cubic BeS [No. 216] / ML-r2SCAN meta-GGA / low-frequency dielectric constant 6.9
Ba4As2O (001) grown on AlSb (111)A, coincidence cell 2 / ML-r2SCAN+rVV10 (remark: this method failed a lab check) / W_sep 1.02 J m-2
amorphous N73Si23Al4 oxide / ML-r2SCAN+rVV10 (remark: a learned potential made the glass) / E 41.6 GPa
PrGePIrPt3 [I41md], (112) surface / ML-r2SCAN meta-GGA / E_vac − E_F 4.45 eV
Zr3O (0001) grown on ZrMo2O8 (20-1) / ML-r2SCAN+rVV10 (remark: this method failed a lab check) / W_sep 4.56 J m-2
amorphous W58Ni28P14 / ML-r2SCAN meta-GGA (remark: a learned potential made the glass) / ΔE_f 0.10 eV/atom
a-B–C–N–H (23 at.% B, 4 at.% C, 26 at.% N and 47 at.% H, 2.150 g/cm3) / ML-r2SCAN+rVV10 (remark: a learned potential made the glass) / ΔE_f -0.44 eV/atom
monoclinic HgGa2Se3 [No. 11] / ML-HSE06 hybrid DFT / estimated E_gap 1.81 eV
a-As17S47Sb29Se7 / ML-r2SCAN with HSE06's shift (remark: a learned potential made the glass; this method failed a lab check) / estimated optical band gap (Tauc) 1.61 eV
a-HfAlSrSiOxNy (Hf:Al:Sr:Si = 41:23:19:17, O:N = 81:19) / ML-r2SCAN+rVV10 (remark: a learned potential made the glass) / mass density 6.08 g/cm^3
Mn6IrGa [Pm-3], (211) surface / ML-r2SCAN meta-GGA / surface energy γ 1.75 J m-2
hexagonal Sr3NiC3 [No. 176], V_Sr^{0} defect, μ_Sr at the Sr-rich limit / ML-r2SCAN meta-GGA / ΔE_f 2.07 eV